Q: What does ML-r2SCAN give for Bi2Re3O12 (Aea2)?
A: The plasma frequency is 2.0 eV.

Q: What does ML-r2SCAN give for Ba2YGa7 (P-4m2)?
A: The plasma frequency is 3.1 eV.

Q: What does ML-r²SCAN+rVV10 give for a cobalt disilicide (110) (Fm-3m)/thorium dioxide (111) (Fm-3m) junction (remark: this method failed a lab check)?
A: The work of separation is 1.2 J/m².

Q: What does ML-r²SCAN+rVV10 give for Hf0.48Nb0.21Y0.18La0.13O1.95 glass (remark: a learned potential made the glass)?
A: The density is 7.2 g/cm³.